Estimates from a network trained on simulations for materials that may not exist:

We ran ML-GGA-PBEsol on MnTiGa2 [P4/mmm] and found that its electrical resistivity at 300 K is 19.2 uOhm cm.
When MoSi2 (001) with a TaN (11-20) (P-6m2) overlayer is calculated with ML-r²SCAN+rVV10 (remark: this method failed a lab check), the separation work is 3.66 J/m².